Estimates, from a fitted model

For each compound: ML-estimated longitudinal sound velocity [km s⁻¹]; ML-estimated volume per atom [Å³]; ML-estimated highest Γ-point phonon frequency [cm⁻¹]; ML-estimated melting point [kelvins]
Er2 Ge3 Ni2 O11 6.1 11.59 859 1831
Se2 Tl1 Y1 3.38 28.5 177 1538
Ni2GeH2O5 6.2 9.20 2222 1350
Ni4Sb5.3Sn6.7 4.23 22.2 205 933
B2 C2 Mg1 (I4/mcm, tetragonal) 10.8 9.09 1208 2040
Cr1 Se3 Sn1 3.27 23.3 288 1118
K1 N8 (Fddd, orthorhombic) 4.17 14.88 2182 479
PrNiSb 4.15 22.5 201 1553
Ag0.49SbCu2.51Te4 (I-42m, tetragonal) 3.44 27.7 192 795
Ga1 P2 Rb3 S8 (P21/c, monoclinic) 3.17 27.5 626 897
Mg2Si0.39Sn0.54Sc0.06Bi0.01 5.7 23.6 274 1159
Eu0.95Sr0.05Co1.86P2 4.77 16.05 361 1584
Ru0.2Ir0.8 5.5 13.96 199 2538
Ce1 I1 O4 W1 3.70 17.85 858 1523
B1 Hf2 O1 5.4 12.80 686 2716
Ag1 Lu1 S2 3.84 21.7 291 1520
Hf1 In1 Rh1 4.20 18.53 207 1808
Ag1 Mn1 P2 Te1 4.15 21.0 406 1067
Mo1 S1 Ti2 (P63/mmc, hexagonal) 6.7 15.11 422 2010
CoSbSeO 3.94 18.11 575 1096
Be2SnO4 8.1 9.38 955 1988
LuNi0.99Co0.01Sb 4.46 20.0 196 1772
N1 Te1 3.00 19.72 937 636
Cu0.1Ag0.9InTe2 3.21 32.5 177 1003
Hf2AlNb0.2N0.8 (P63/mmc, hexagonal) 5.3 16.03 593 2339
As1 Cu1 Zn1 4.26 15.87 207 1066
Li1 O5 Si2 7.3 11.68 1163 1343
Al1 Bi3 In2 2.90 33.5 257 522
Ca3 Cr2 Se12 Si3 3.96 24.4 465 1232